# Output of a DFT surrogate (not simulated directly)

According to ML-r2SCAN+rVV10, the (010) surface of Sn5Te6 (C2/m) has a surface energy of 0.34 J/m².
At the ML-r2SCAN with HSE06's shift level, Ta2O5-SiO2-Bi2O3 glass (41.3 mol% SiO2 and 12.7 mol% Bi2O3, balance Ta2O5) (remark: a learned potential made the glass; this method failed a lab check) shows a predicted Tauc gap of 4.63 eV.
According to ML-HSE06, substitutional strontium on the silver site (Sr_Ag) in Ag2 Cd1 S2 Se2 Si1 (C2, no. 5) (remark: further charges may be stable) has a transition level above valence band (+1/0) of 1.74 eV.
At the ML-r2SCAN+rVV10 level, amorphous Ge25Ga56Te19 (remark: a learned potential made the glass) shows a Young's modulus of 65 GPa.
At the ML-r²SCAN level, a Pt3In/Si(100) Schottky junction shows an interface energy of -1.21 J/m².
At the ML-r2SCAN with HSE06's shift level, amorphous Hf57Si32Al11 oxynitride with 5% N (remark: a learned potential made the glass; this method failed a lab check) shows a predicted Tauc gap of 5.18 eV.
According to ML-r²SCAN, Li8La7GaAs10 (P-1) (at 300 K) has an isotopically pure lattice thermal conductivity of 2.18 W/(m K).
According to ML-r2SCAN+rVV10, Mo11Sc11ZnNO5 (P-1) has a shear modulus of 88 GPa.
According to ML-r²SCAN, K2Nb3SbO11 (C2) has a mean electron effective mass of 1.63 electron masses.
At the ML-r2SCAN+rVV10 level, In2O3-ZrO2-SnO2-GeO2 glass (21.6 mol% ZrO2, 20.1 mol% SnO2 and 14.4 mol% GeO2, balance In2O3) (remark: a learned potential made the glass) shows a Young's modulus of 111 GPa.
At the ML-r²SCAN level, Cu1 F8 H2 K2 (P21/c, no. 14) shows a static dielectric constant of 5.22.
At the ML-r²SCAN level, indium oxide fluoride (Pnma, no. 62) shows a mean linear thermal expansion at 300 K of 10.4 ppm/K.
According to ML-r2SCAN+U, cobalt(III) oxyfluoride (C2/m, no. 12) (temperature: 300 K) has an isotopically pure lattice thermal conductivity of 24.6 W/(m K).
According to ML-r²SCAN, the Mo impurity in Al at T = 500 K has a free energy of segregation to grain boundaries of -0.35 eV.
According to ML-r²SCAN, Sr3Au2In9 (Immm) has a shear modulus of 25.4 GPa.
According to ML-RPBE, PH6CN7O5(30-1) surface (C2, no. 5) has an adsorption energy of H by RPBE of 0.17 eV.